# Learned estimates of DFT results for possibly hypothetical materials (not calculations)

We ran ML-DFT (r2SCAN) on largely disordered Be3W on amorphous Al2O3 (remark: a learned potential made the glass) and found that its unrelaxed W_ad is 3.1 J/m^2.